Learned estimates of DFT results for materials that may not exist.

| Formula | Symmetry | Theory | Vibrational Helmholtz free energy at 100 K [meV per atom] |
|---|---|---|---|
| monoclinic NpScP2O7 | #4 | ML-r2SCAN | 84 |
| cubic Co4AlSi6P | #215 | ML-r2SCAN | 53 |
| hexagonal ZrPdAs | #189 | ML-r2SCAN | 22 |
| CaSrCu2O4 | I-42m | ML-r2SCAN | 51 |
| monoclinic La2Zr2O7 | #12 | ML-r2SCAN | 55 |
| triclinic Na3Ni2FeO6 | #2 | ML-r2SCAN+rVV10 | 63 |
| monoclinic Rb6Pb5I6F10 | #12 | ML-r2SCAN+rVV10 | 13 |
| cubic La2MgTe4 | #227 | ML-r2SCAN+rVV10 | 10 |
| tetragonal TlSn2Cl5 | #140 | ML-r2SCAN+rVV10 | 10 |
| trigonal Ca3Te2S | #164 | ML-r2SCAN+rVV10 | 22 |
| triclinic NaCdBO3 | #2 | ML-r2SCAN | 79 |
| MoNi12Ga3 | P4/mmm | ML-r2SCAN | 35 |